Machine-learning estimates, not calculations

Compound & Method & Remark & Ideal work of separation [J/m2] \\
\hline
tetragonal Pt3Ge(112) deposited on tetragonal ZnGeP2(110) & surrogate r2SCAN+rVV10 & this method failed a lab check: work of separation & 2.39 \\